Surrogate-model predictions for real and hypothetical materials (not calculations):

When amorphous Si55Ni24Cu21 oxide is calculated with ML-r2SCAN (remark: a learned potential made the glass), the εs is 6.3.
When Si0.859N0.141:H glass (29 at.% H, 2.093 g/cc) is calculated with ML-r2SCAN (remark: a learned potential made the glass), the εs is 12.
We ran ML-r2SCAN on Ga-doped SnO2 glass (16 cation % Ga) (remark: a learned potential made the glass) and found that its εs is 14.
We ran ML-r2SCAN on indium-antimony-tellurium glass (37 at.% In, 33 at.% Sb and 30 at.% Te) (remark: a learned potential made the glass) and found that its εs is 35.
We ran ML-r2SCAN on Si-Ca-B-Mg-O glass (cation ratio Si:Ca:B:Mg = 37:36:14:13) (remark: a learned potential made the glass) and found that its εs is 8.
When niobium-tin-tellurium-selenium glass (41 at.% Nb, 29 at.% Sn, 2 at.% Te and 28 at.% Se) is calculated with ML-r2SCAN (remark: a learned potential made the glass), the εs is 22.
When amorphous Si63B20Al17 oxynitride with 64% N is calculated with ML-r2SCAN (remark: a learned potential made the glass), the εs is 7.1.
We ran ML-r2SCAN on Si18.8Hf18.1O41.6N21.5 glass (remark: a learned potential made the glass) and found that its εs is 12.